Estimated by a model fitted to DFT

body-centered tetragonal In(101)/cubic Sr3SnO(110) by surrogate r2SCAN+rVV10 → work of interfacial separation 1.2 J m⁻²
P4/mmm BaNb4O6(100) on Fm-3m Pt(100) by surrogate r2SCAN+rVV10 → work of interfacial separation 4.2 J m⁻²